{"formula": "Li3Dy(BO3)2", "sg": "P21/c", "xc": "ML-r²SCAN", "vibrational Helmholtz free energy at 600 K [meV atom⁻¹]": 7}